Provenance: each value below was estimated by a machine-learned model emulating the named method, and none was calculated or measured. Some random noise has been added.

The binding energy (positive if they attract) (between neutral defects) obtained with ML-HSE06 hybrid DFT for the (Ti_i–Nb_i) defect complex in rutile titanium dioxide (P42/mnm, #136) is -1.37 eV.
Checked the ML-HSE06 hybrid DFT pairing energy for neutral defects (positive if bound) for a defect pair of a sulfur-on-arsenic substitution and the scandium interstitial in CuAu-I ordered InGaAs<sub>2</sub> (No. 115, atomically ordered alloy) and got 0.4 eV.
Going by ML-HSE06 hybrid DFT, the pair binding energy (energy cost of separating the pair) for neutral pair from neutral constituents for the (Pt_Sn + Ru_i) complex in tetragonal SnO should be about 2.3 eV.
The ML-HSE06 hybrid DFT result for the binding energy E_b for neutral pair from neutral constituents (positive if bound) of a vacancy of Ce next to interstitial F in ceria (CeO2) (Fm-3m) is -0.6 eV.
Density functional theory with ML-HSE06 hybrid DFT puts the binding energy (neutral defects, > 0 is attractive) for a complex of hafnium in an interstitial position and bismuth replacing oxygen in bixbyite In2O3 at about 1.0 eV.
The value we adopt for the ML-HSE06 hybrid DFT pair binding energy for neutral defects (positive = bound) of a pair made of phosphorus-site tellurium and indium-site cobalt in zinc-blende indium phosphide is 0.2 eV.
With exchange and correlation described by ML-HSE06 hybrid DFT, the binding energy of the complex (> 0 is attractive) for neutral pair from neutral constituents for the Pd–Fe complex (Pd$_{Si}$–Fe$_{i}$) in quartz (SiO$_{2}$) (P3$_{2}$21, #154) is 7.66 eV.
The entry for the (Pd(Sn)–H(O)) defect complex in α-tin(II) oxide (P4/nmm) records the ML-HSE06 hybrid DFT binding energy (positive if they attract) (between neutral defects) as 1.62 eV.
If you need the binding energy (drop in energy from two distant neutral defects to one neutral pair) for a defect pair in 1L molybdenum diselenide with an extra Mn atom on the monolayer next to Bi substituting for Se, ML-HSE06 hybrid DFT gives 1.9 eV.
With the ML-HSE06 hybrid DFT functional, the E_bind (neutral defects, isolated defects minus complex) for a substitutional Ti impurity at the Be site adjacent to interstitial F (Ti_Be–Fᵢ) in wurtzite beryllium monoxide (#186) works out to 7.7 eV.
